{"compound": "TiN (001) coating on baddeleyite-structured HfO2 (−111)", "method": "ML-r2SCAN+rVV10", "remark": "this method failed a lab check", "work of adhesion (at most twice the metal's surface energy) [J/m²]": 1.17}